Properties predicted by machine learning for real and hypothetical materials (not simulated directly):

Calculations on Mn2 N1 Pt1 (P6_3/mmc, No. 194) with ML-r²SCAN yield a shear modulus of 84 GPa.